All results below come from a machine-learned surrogate that estimates what the named method would give; none is a calculation or measurement. Some random noise has been added.

Applied to the dopant-decorated vacancy B4V in α-germanium with an interstitial sulfur atom attached, ML-estimated HSE06 gives the interstitial trapping energy (energy before capture minus energy after, neutral charge states throughout) as 4.6 eV.
According to ML-estimated HSE06, the interstitial trapping energy (energy before capture minus energy after, neutral charge states throughout) for the Ag_i defect bound to a single In2V defect in diamond-cubic Ge equals 2.6 eV.
Next is Cd on Ge's site next to interstitial Fe in zinc-blende SiGe (F-43m, an ordered alloy), where ML-estimated HSE06 puts the E_bind (isolated defects minus complex) for neutral pair from neutral constituents at about 1.4 eV.
What does ML-estimated HSE06 give for the E_bind for neutral pair from neutral constituents (positive means attraction) of the gold interstitial paired with the tantalum interstitial (Au_{i}–Ta_{i}) in silicon? 1.3 eV.
The ML-estimated HSE06 prediction for the interstitial trapping energy (energy before capture minus energy after, neutral charge states throughout) of interstitial niobium added to a vacant site bordered by four P in substitutional positions in diamond-cubic germanium is 3.1 eV.
The table lists the ML-estimated HSE06 binding energy of the complex (neutral pair from neutral constituents, positive means attraction) for Au on Ge's site next to interstitial Ta in diamond-cubic Ge (Fd-3m) as 1.7 eV.
For the vacancy-dopant cluster N3SeV in diamond-cubic Ge (Fd-3m) (remark: all defects neutral), ML-estimated HSE06 gives the overall binding energy as 7.7 eV.
Note that the ML-estimated HSE06 binding energy Eb (energy released on pairing) for neutral pair from neutral constituents for Fe on Ge's site next to Te on Ge's site in diamond-cubic Ge (Fd-3m) is 2.3 eV.
For a system consisting of Ba on Ge's site next to Ga on Si's site in zinc-blende SiGe (F-43m, an ordered alloy), the ML-estimated HSE06 pairing energy (neutral defects, > 0 is attractive) is 1.2 eV.
When a nearest-neighbor $\mathrm{Ag_{Si}}$–$\mathrm{Cr_{Si}}$ pair in zinc-blende Si$_{0.5}$Ge$_{0.5}$ (chemically ordered alloy) is treated with ML-estimated HSE06, the binding energy (positive if they attract) (between neutral defects) is 0.4 eV.
Estimated binding energy for neutral defects (positive if bound) for the Li–Ru complex (Li_Si–Ru_i) in zinc-blende Si0.5Ge0.5 (ordered arrangement of the alloy atoms) (ML-estimated HSE06): about 2.5 eV.
For the defect in Si-I made by adding the B_i defect to the vacancy-dopant cluster Ga3V, the interstitial binding energy (relative to the existing neutral cluster and a distant neutral interstitial, positive if bound) at the ML-estimated HSE06 level of theory is about 4.3 eV.
This section concerns a Zrᵢ-Zr_Si pair in zinc-blende GeSi (long-range-ordered alloy), whose binding energy (positive if they attract) (between neutral defects) in ML-estimated HSE06 is 1.59 eV.
The ML-estimated HSE06 prediction for the pair binding energy for neutral defects (> 0 is attractive) of a pair made of an interstitial carbon atom and germanium-site lanthanum in zinc-blende Si₀.₅Ge₀.₅ (an ordered alloy) is about 2.3 eV.
What does ML-estimated HSE06 give for the pairing energy (isolated defects minus complex) for neutral defects of a Mg–Ti defect pair (Mg_Si–Ti_i) in diamond cubic elemental silicon? about 2.2 eV.
The ML-estimated HSE06 result for the pairing energy (neutral defects, energy released on pairing) of Re on Ge's site next to Sb on Ge's site in diamond-cubic Ge (Fd-3m) is 1.15 eV.
The predicted stepwise interstitial binding energy for a single ZnV defect in Si after capturing the Zn_i defect (remark: all defects neutral), using ML-estimated HSE06, is 4.7 eV.
The table lists the ML-estimated HSE06 total cluster binding energy for the vacancy-dopant cluster Sn3BiV in diamond cubic Si (remark: all defects neutral) as 4.3 eV.
